Machine-learning estimates, not calculations

surrogate r2SCAN+rVV10 run on I41/amd Sn(110) on I-42d CdSnAs2(110) (remark: this method failed a lab check: work of separation) finished: interfacial work of separation = 0.92 J m⁻²
surrogate r2SCAN+rVV10 run on I4/mmm NbPd3(101) on I4/mcm Co2B(110) finished: interfacial work of separation = 5.77 J m⁻²
surrogate r2SCAN+rVV10 run on RuAl(110) on V2C(111) (ζ-Fe2N structure) (remark: this method has passed no lab check, and failed one on pairs that react) finished: interfacial work of separation = 3.94 J m⁻²
surrogate r2SCAN+rVV10 run on NaCl-type InTe(110)/β-Ta2N(10-10) finished: interfacial work of separation = 2 J m⁻²
surrogate r2SCAN+rVV10 run on α-V3S(110)/hexagonal AuSn(10-11) finished: interfacial work of separation = 2.11 J m⁻²
surrogate r2SCAN+rVV10 run on monoclinic Ta2Se3(10-1)/anti-ThCr2Si2-type Gd2BiO2(101) finished: interfacial work of separation = 0.72 J m⁻²
surrogate r2SCAN+rVV10 run on MgCu2-type YPt2(110)/orthorhombic YF3(010) (remark: this method failed a lab check: work of separation) finished: interfacial work of separation = 0.87 J m⁻²
surrogate r2SCAN+rVV10 run on Li2CO3(001)/RuAl(110) interface (remark: this method failed a lab check: a work of adhesion's change between two substrates) finished: interfacial work of separation = 0.39 J m⁻²